Formula	Theory	Remark	Formation energy [eV/atom]
amorphous Si61Al39 oxynitride with 18% N	ML-r2SCAN meta-GGA	a learned potential made the glass	-2.6
amorphous Sb32Se51Te17	ML-r2SCAN+D3	a learned potential made the glass	-0.1
non-crystalline (SiO₂)₀.₆₁₄(Sc₂O₃)₀.₂₀₅(MgO)₀.₁₈₁	ML-r2SCAN meta-GGA	a learned potential made the glass	-3.2
non-crystalline Ge₄₃Si₁₈S₃₉ (at.%)	ML-r2SCAN+D3	a learned potential made the glass	-0.2
amorphous Si54Al46 oxide	ML-r2SCAN meta-GGA	a learned potential made the glass	-3.0
non-crystalline (SiO₂)₀.₉₃(Y₂O₃)₀.₀₇	ML-r2SCAN meta-GGA	a learned potential made the glass	-3.0
non-crystalline Ga₃₀Se₇₀ (at.%)	ML-r2SCAN+D3	a learned potential made the glass	-0.4
non-crystalline Ga₇As₂₇Se₆₆ (at.%)	ML-r2SCAN+D3	a learned potential made the glass	-0.1
non-crystalline Si₁₇As₁₂Sb₅Te₄₂S₂₄ (at.%)	ML-r2SCAN+D3	a learned potential made the glass	-0.2
non-crystalline Ge₁₆Si₁₁As₂₇S₄₆ (at.%)	ML-r2SCAN+D3	a learned potential made the glass	-0.2
non-crystalline (SiO₂)₀.₇₅(MgO)₀.₁₄(SrO)₀.₁₁	ML-r2SCAN meta-GGA	a learned potential made the glass	-3.0
amorphous Sb78Mg22 oxynitride with 37% N	ML-r2SCAN meta-GGA	a learned potential made the glass	-1.3
amorphous Si70Ge25Sc5 oxynitride with 35% N	ML-r2SCAN meta-GGA	a learned potential made the glass	-2.1
amorphous Si48Al41Ti11 oxide	ML-r2SCAN meta-GGA	a learned potential made the glass	-3.0
amorphous La50Si28Ta16Ti6 oxynitride with 33% N	ML-r2SCAN meta-GGA	a learned potential made the glass	-2.7
non-crystalline Si₀.₅₁Mg₀.₄₂Ti₀.₀₇O₁.₄₄₂N₀.₀₉₂	ML-r2SCAN meta-GGA	a learned potential made the glass	-2.8
non-crystalline (SiO₂)₀.₇₆(MgO)₀.₂(TiO₂)₀.₀₄	ML-r2SCAN meta-GGA	a learned potential made the glass	-2.9
amorphous Si19Ga47Te34	ML-r2SCAN+D3	a learned potential made the glass	-0.2
amorphous As82La18 oxynitride with 37% N	ML-r2SCAN meta-GGA	a learned potential made the glass	-1.6
non-crystalline (SiO₂)₀.₇₄₇(Y₂O₃)₀.₁₄₉(TiO₂)₀.₁₀₃	ML-r2SCAN meta-GGA	a learned potential made the glass	-3.2
amorphous Si82Ta18 oxynitride with 19% N	ML-r2SCAN meta-GGA	a learned potential made the glass	-2.5
non-crystalline Ga₁₈As₁₄Se₆₈ (at.%)	ML-r2SCAN+D3	a learned potential made the glass	-0.2
non-crystalline Ga₂₆Se₄₃S₃₁ (at.%)	ML-r2SCAN+D3	a learned potential made the glass	-0.3
non-crystalline (SiO₂)₀.₈₁(Y₂O₃)₀.₁₁₉(Al₂O₃)₀.₀₇₁	ML-r2SCAN meta-GGA	a learned potential made the glass	-3.1